# A fitted model's guesses for known or invented materials

1. AgCl4CoNa [Imma]: ML-r2SCAN shifted to the HSE06 gap birefringence at 589 nm 0.029
2. Mo-terminated A15-structured Mo3Si(001)/Ir(111) interface: ML-r2SCAN+rVV10 (remark: this method failed a lab check) work of adhesion (capped at twice the metal surface energy) 4.66 J/m2
3. GeNi2Y2 [C2/c]: ML-r2SCAN meta-GGA Drude plasma energy (maximum over directions) 2.71 eV
4. cubic HfRu(100)/cubic Fe4N(100): ML-r2SCAN+rVV10 contact potential difference -0.06 eV
5. CuPt2Ti6 [C2/m]: ML-r2SCAN meta-GGA resistivity–mean free path product (ρλ) 16.4 ×10⁻¹⁶ Ω m²
6. O5PuSr2 [Pnma]: ML-HSE06 hybrid DFT below-gap reflectance 0.111
7. Ag3O2Se2V [Cmm2]: ML-r2SCAN+rVV10 and r2SCAN maximum longitudinal piezoelectric voltage coefficient g33* 196 mV m/N
8. Ba5Ta4O15 [P-3c1]: ML-HSE06 hybrid DFT predicted direct band gap 4.81 eV
9. Bi4Cl2Ru [Pbcm]: ML-r2SCAN+rVV10 Debye characteristic temperature 123 K
10. Al2Fe4O9 [P-3c1]: ML-r2SCAN+U shifted to the HSE06 gap ordinary index no at 589 nm (E ⊥ c) 2.26
11. SBi4O12 [P21]: ML-r2SCAN+U shifted to the HSE06 gap birefringence at 589 nm 0.095
12. O14Sb13U13 [P1]: ML-r2SCAN+U+rVV10 spin polarization ratio at the Fermi energy (absolute value) 35.4 %
13. Cu4GdMg3Sc4Sn4 [Pmmm]: ML-r2SCAN meta-GGA resistivity–mean free path product (ρλ) 25.2 ×10⁻¹⁶ Ω m²
14. GaLaSnY [C222]: ML-r2SCAN meta-GGA inverse volume compressibility 60 GPa
15. MoNiRhIr [I-4m2]: ML-r2SCAN meta-GGA interband ε2 at 5 eV 8.10
16. F5MgSb [P21/c]: ML-r2SCAN meta-GGA density of states effective mass of holes 6.8 mₑ
17. BiCsO2 [C2/c]: ML-r2SCAN meta-GGA high-frequency polarizability α∞ 10.8 Å³ per formula unit
18. ScMn2Rh9 [P4/mmm]: ML-r2SCAN meta-GGA reflectance at the local minimum of the reflection spectrum 61.1 %
19. Al9PdRu2 [P4/mmm]: ML-r2SCAN meta-GGA best-axis ρλ 15.6 ×10⁻¹⁶ Ω m²
20. AsRhTi3 [P4/mmm]: ML-r2SCAN meta-GGA wavelength of the reflectance dip 446 nm
21. manganese(II) metasilicate [C2/c]: ML-r2SCAN+U elastic modulus (E) 125 GPa
22. PtSc3Zn8 [R3m]: ML-r2SCAN meta-GGA light transmittance τv of a 10 nm layer 28.4 %
23. Ge2Te5 [C2/m]: ML-HSEsol calculated density 5.83 g/cc
24. LaSe5Y4 [C2/m]: ML-r2SCAN meta-GGA stiffness coefficient c11 125 GPa